# A fitted model's guesses for real and hypothetical materials

formula & functional & remark & EWF [eV] \\
\hline
Mo3Ir–a-ZrO2 interface & ML-r2SCAN & a learned potential made the glass; this method failed a lab check & 4.13 \\